Properties predicted by machine learning for materials that may not exist (not calculations):

Calculations on Co₁₂NiAs₂PPd₂ in Pnma with ML-r2SCAN meta-GGA yield a bulk modulus of 189 GPa.
Calculations on HfYAgS₄ in Imma with ML-r2SCAN meta-GGA yield a bulk modulus of 72 GPa.